Q: What does ML-r2SCAN give for GaZnAg2Sr (No. 44)?
A: The reflectance (650 nm) is 72.1 %.